Estimates from a network trained on simulations for known or invented materials:

ML-r2SCAN with HSE06 band edges gives IrSn deposited on AlGaN2 (0001) (remark: this method failed a lab check) a ΦBn of 1.73 eV.
ML-r2SCAN with HSE06 band edges gives ZrBi deposited on 4H-SiC (000-1) (remark: this method failed a lab check) a ΦBn of 1.48 eV.
ML-r2SCAN with HSE06 band edges gives Mg2Y deposited on Ge (111) (remark: this method failed a lab check) a ΦBn of 0.41 eV.
ML-r2SCAN with HSE06 band edges gives YPt2 deposited on 6H-SiC (0001) (remark: this method failed a lab check) a ΦBn of 1.42 eV.
ML-r2SCAN with HSE06 band edges gives HfIr3 deposited on β-Ga2O3 (001) (remark: this method failed a lab check) a ΦBn of 0.25 eV.
ML-r2SCAN with HSE06 band edges gives Ag3In deposited on AlGaN2 (000-1) (remark: this method failed a lab check) a ΦBn of 3.03 eV.
ML-r2SCAN with HSE06 band edges predicts that HfNi2Ga deposited on ZnS (001) (remark: this method failed a lab check) has a ΦBn of 1.05 eV.
ML-r2SCAN with HSE06 band edges predicts that Co2Si deposited on Si (111), with Sc segregated at the interface (remark: this method failed a lab check) has a ΦBn of 0.32 eV.
ML-r2SCAN with HSE06 band edges predicts that Zr3In deposited on AlGaN2 (10-10) (remark: this method failed a lab check) has a ΦBn of 1.45 eV.
ML-r2SCAN with HSE06 band edges predicts that TiC on 3C-SiC(001) (remark: this method failed a lab check) has a ΦBn of 0.01 eV.
ML-r2SCAN with HSE06 band edges predicts that Au3Cu on O-terminated diamond(001) (remark: this method failed a lab check) has a ΦBn of 2.63 eV.
ML-r2SCAN with HSE06 band edges gives NiGe on β-Ga2O3(-201) (remark: this method failed a lab check) a ΦBn of 0.61 eV.
ML-r2SCAN with HSE06 band edges predicts that AuAl2 on Si(110), with segregated Hf (remark: this method failed a lab check) has a ΦBn of 0.51 eV.
ML-r2SCAN with HSE06 band edges gives NbN on Ge(111) (remark: this method failed a lab check) a ΦBn of 0.68 eV.
ML-r2SCAN with HSE06 band edges predicts that HfCo deposited on InAlAs2 (001) (remark: this method failed a lab check) has a ΦBn of 0.44 eV.
ML-r2SCAN with HSE06 band edges predicts that YGa on AlN(10-10) (remark: this method failed a lab check) has a ΦBn of 2.43 eV.
ML-r2SCAN with HSE06 band edges predicts that FeCo2Si deposited on Si (111), with S segregated at the interface (remark: this method failed a lab check) has a ΦBn of 0.41 eV.
ML-r2SCAN with HSE06 band edges predicts that ScAl3 deposited on CdTe (110) (remark: this method failed a lab check) has a ΦBn of 0.08 eV.
ML-r2SCAN with HSE06 band edges gives ZrVSi deposited on 3C-SiC (110) (remark: this method failed a lab check) a ΦBn of 0.52 eV.
ML-r2SCAN with HSE06 band edges gives ZrOs2 deposited on 6H-SiC (0001) (remark: this method failed a lab check) a ΦBn of 0.79 eV.
ML-r2SCAN with HSE06 band edges gives PtGe deposited on ZnO (000-1) (remark: this method failed a lab check) a ΦBn of 0.15 eV.
ML-r2SCAN with HSE06 band edges gives WNi4 deposited on Si (110) (remark: this method failed a lab check) a ΦBn of 0.56 eV.
ML-r2SCAN with HSE06 band edges gives VP on diamond(001) (remark: this method failed a lab check) a ΦBn of 4.07 eV.
ML-r2SCAN with HSE06 band edges predicts that Ti5Te4 on SiGe(001) (remark: this method failed a lab check) has a ΦBn of 0.66 eV.